# Approximate values from a learned model

| Formula | Space group | Method | Estimated Eg [eV] |
|---|---|---|---|
| TiTa3Mn2 | #123 | ML-r2SCAN | 0.00 |